Formula, Symmetry, System, Theory, Remark, Result
In2Se3, Iba2, N on Se's site, ML-r2SCAN with HSE06 band edges, further charges may be stable, transition level ε(−1/0) measured from the VBM 0.4 eV
Ta₂Nb₂C₃, #166, -, ML-r2SCAN, -, room-temperature resistivity 18 μΩ·cm